Estimated by a model fitted to DFT

estimated DFT-HSE06 gives a Li_C-Na_i pair in 4H-carborundum (remark: shallow levels aren't counted) a (2−/−) defect level above the top of the valence band of 1.93 eV.
surrogate DFT-HSE06 predicts that a C_O-Zr_Be pair in wurtzite beryllia has a pair binding energy (energy cost of separating the pair) for C_O[4+] + Zr_Be[2+] → (C_O–Zr_Be)[6+] of -2.98 eV.
surrogate DFT-r2SCAN predicts that zinc hopping between interstitial positions in corundum aluminium oxide in R-3c (charge state 0) has a migration barrier of 1.52 eV.
estimated DFT-HSE06 predicts that Cl on O's site next to Mo on Si's site in HfSiO4 in I41/amd has a pair binding energy (energy cost of separating the pair) for Cl_O[+] + Mo_Si[−] → (Cl_O–Mo_Si)[0] of 1.22 eV.
surrogate DFT-r2SCAN predicts that oxygen hopping between interstitial positions in bulk 2H-molybdenum(IV) sulfide in P63/mmc (charge state 0) has a migration barrier of 1.36 eV.
surrogate DFT-HSE06 gives a C_La-O_i pair in hexagonal lanthanum(III) oxide in P-3m1 a pair binding energy (energy cost of separating the pair) for C_La[2+] + O_i[0] → (C_La–O_i)[2+] of 0.53 eV.
ML-predicted DFT-HSE06 predicts that an Al_Si-Zn_Zr pair in zircon (ZrSiO4) has a pair binding energy (energy cost of separating the pair) for Al_Si[0] + Zn_Zr[+] → (Al_Si–Zn_Zr)[+] of 0.77 eV.
estimated DFT-HSE06 predicts that a Se_S-V_S pair in 2H-tungsten disulphide has a pair binding energy (energy cost of separating the pair) for neutral defects of 0.02 eV.
ML-DFT-r2SCAN predicts that Te migration by the vacancy mechanism in GeO2 in P3121 (α-quartz, on O's site, paired with a vacancy of O, charge 0) has a migration barrier of 3.6 eV.
ML-estimated DFT-HSE06 gives Al on Zr's site next to Ba on Zr's site in monoclinic ZrO2 in P21/c a pair binding energy (energy cost of separating the pair) for Al_Zr[−] + Ba_Zr[0] → (Al_Zr–Ba_Zr)[−] of 1.89 eV.
surrogate DFT-HSE06 predicts that a Fe_Si-Nb_Si pair in beta-trisilicon tetranitride (remark: shallow levels aren't counted) has a (3−/2−) defect level above the top of the valence band of 5.35 eV.
ML-predicted DFT-HSE06 predicts that a F_i-N_i pair in monoclinic hafnium dioxide (remark: shallow levels aren't counted) has a (2+/3+) defect level above the top of the valence band of 0.38 eV.
estimated DFT-HSE06 gives Ca on Al's site next to P on Al's site in wurtzite AlN in P63mc a pair binding energy (energy cost of separating the pair) for Ca_Al[−] + P_Al[0] → (Ca_Al–P_Al)[−] of 0.51 eV.
ML-DFT-HSE06 predicts that a Ca_Ga-N_i pair in β-gallia in C2/m has a pair binding energy (energy cost of separating the pair) for Ca_Ga[−] + N_i[+] → (Ca_Ga–N_i)[0] of 0.75 eV.
ML-predicted DFT-HSE06 gives a Na_Hf-V_Hf pair in monoclinic ordered Hf0.5Zr0.5O2 in Pc (alloy in an ordered configuration) a pair binding energy (energy cost of separating the pair) for Na_Hf[3−] + V_Hf[0] → (Na_Hf–V_Hf)[3−] of 1 eV.
estimated DFT-HSE06 gives iron hopping between interstitial positions in cuprite dicopper oxide in Pn-3m (charge state +3) a migration barrier of 0.61 eV.
ML-DFT-HSE06 gives a Sc_Ga-Zr_Ga pair in monoclinic InGaZnO4 (indium gallium zinc oxide) in P2/m (alloy in an ordered configuration) a pair binding energy (energy cost of separating the pair) for Sc_Ga[0] + Zr_Ga[+] → (Sc_Ga–Zr_Ga)[+] of 0.14 eV.
ML-DFT-r2SCAN predicts that beryllium hopping between interstitial positions in tetragonal stannous oxide in P4/nmm (charge state +2) has a migration barrier of 0.73 eV.
ML-DFT-HSE06 gives a Be_In-Be_i pair in cubic indium sesquioxide (remark: shallow levels aren't counted) a (+/2+) defect level above the top of the valence band of 0.27 eV.
ML-predicted DFT-HSE06 gives a S_C-Te_C pair in cubic diamond (carbon) (remark: shallow levels aren't counted) a (0/+) defect level above the top of the valence band of 3.02 eV.
estimated DFT-HSE06 predicts that Cu on Zn's site next to interstitial Mn in wurtzite ZnO in P63mc (remark: shallow levels aren't counted) has a (+/2+) defect level above the top of the valence band of 1.34 eV.
ML-predicted DFT-HSE06 gives an Au_Ge-Mn_Si pair in zinc-blende Si0.5Ge0.5 (alloy in an ordered configuration) a pair binding energy (energy cost of separating the pair) for Au_Ge[−] + Mn_Si[0] → (Au_Ge–Mn_Si)[−] of 1.08 eV.
ML-estimated DFT-r2SCAN gives As migration by the vacancy mechanism in ZnSe in F-43m (zinc-blende, on Se's site, paired with a vacancy of Se, charge +1) a migration barrier of 1.76 eV.
estimated DFT-HSE06 gives a Ga_Ca-K_Ca pair in cubic calcium difluoride (remark: shallow levels aren't counted) a (+/2+) defect level below the bottom of the conduction band of 8.78 eV.